Estimates for ideal, clean interfaces

tetragonal Ta2B(001) on a cubic ScPd3(110) substrate by surrogate r2SCAN+rVV10 → work of interfacial separation 4.44 J m⁻²
Chevrel-phase Mo3Te4(01-12) on an orthorhombic LaYO3(100) substrate by surrogate r2SCAN+rVV10 (remark: this method failed a lab check: work of separation) → work of interfacial separation 0.68 J m⁻²